Properties predicted by machine learning for known or invented materials (not simulated directly)

When YPt<sub>4</sub>Ga<sub>6</sub> (C222<sub>1</sub>, no. 20) is calculated with ML-DFT-r2SCAN, the average speed of sound is 2.3 km s⁻¹.